Output of a DFT surrogate (not first-principles results)

ML-r2SCAN+U and HSE06 predicts that trigonal SnFe2ZrSb2O12 [P312, No. 149] has an ε_ionic of 13.
ML-r²SCAN gives orthorhombic BeBaSe2 [Pna21, No. 33] an ε_ionic of 7.
ML-r2SCAN and r2SCAN+rVV10 predicts that AgBiTeSe4O16 [P-1] has an ε_ionic of 12.
ML-r2SCAN+U and HSE06 gives orthorhombic SrV2O9P2 [Pnma, No. 62] an ε_ionic of 7.
ML-r2SCAN and r2SCAN+rVV10 gives triclinic As2Se5 [P-1, No. 2] an ε_ionic of 1.6.
ML-r²SCAN gives orthorhombic NbTaGdNaO7 [Imma, No. 74] an ε_ionic of 77.
ML-r²SCAN predicts that orthorhombic CrMgON [Pca21, No. 29] has an ε_ionic of 5.
ML-r2SCAN and HSE06 predicts that trigonal LuRb3Si2B2O10 [P3m1, No. 156] has an ε_ionic of 4.6.
ML-r²SCAN gives Lu2PaAgTe3SeS [P21] an ε_ionic of 11.
ML-r²SCAN gives triclinic ordered Ta0.125Nb0.875Ag2NO6 [P-1, No. 2] an ε_ionic of 9.
ML-r²SCAN gives orthorhombic TiGe7O16 [Cmmm, No. 65] an ε_ionic of 13.
ML-r2SCAN and r2SCAN+rVV10 gives orthorhombic C2H6N4S4PK [Fdd2, No. 43] an ε_ionic of 2.2.
ML-r2SCAN and r2SCAN+rVV10 gives monoclinic TaSnAlO6 [P21, No. 4] an ε_ionic of 14.
ML-r2SCAN and HSE06 gives YCoBaO6 [P63/m] an ε_ionic of 10.
ML-r2SCAN+U and HSE06 gives trigonal CrAlInBr6 [P312, No. 149] an ε_ionic of 5.
ML-r²SCAN predicts that tetragonal CuAgSO4 [I-4, No. 82] has an ε_ionic of 6.
ML-r2SCAN and r2SCAN+rVV10 predicts that orthorhombic YSeCl [Pnma, No. 62] has an ε_ionic of 5.
ML-r²SCAN gives monoclinic Sn6SiO8 [P21, No. 4] an ε_ionic of 9.
ML-r2SCAN and HSE06 predicts that monoclinic CuLi4Si2O7 [Pc, No. 7] has an ε_ionic of 3.4.
ML-r²SCAN gives Ba2SrAl3Zn3F21 [P2/c] an ε_ionic of 7.
ML-r²SCAN predicts that tetragonal SrGeSi3O9 [I-4m2, No. 119] has an ε_ionic of 5.
ML-r2SCAN and r2SCAN+rVV10 predicts that orthorhombic C2H6N4O4PLi [Fdd2, No. 43] has an ε_ionic of 2.0.
ML-r²SCAN predicts that tetragonal AlFe2Nb2Sb [I-42d, No. 122] has an ε_ionic of 19.
ML-r2SCAN and r2SCAN+rVV10 gives Mg2SeS [Pmc21] an ε_ionic of 2.5.
ML-r2SCAN+U and HSE06 gives orthorhombic Cu2La3O7 [Cmcm, No. 63] an ε_ionic of 21.
ML-r2SCAN and r2SCAN+rVV10 gives trigonal ScSiTe3 [P-31m, No. 162] an ε_ionic of 3.4.
ML-r²SCAN predicts that Fe4As6ON12 [I-43m] has an ε_ionic of 4.5.
ML-r2SCAN and r2SCAN+rVV10 gives orthorhombic AuBP2S8 [P222, No. 16] an ε_ionic of 1.2.
ML-r2SCAN and r2SCAN+rVV10 predicts that RaCa4Te5 [C2/m] has an ε_ionic of 6.
ML-r²SCAN predicts that monoclinic TiSr2SiO6 [C2, No. 5] has an ε_ionic of 24.
ML-r²SCAN gives trigonal AlCaAgF6 [P321, No. 150] an ε_ionic of 4.0.
ML-r²SCAN predicts that hexagonal V3Ca3Sr2O13 [P-6, No. 174] has an ε_ionic of 8.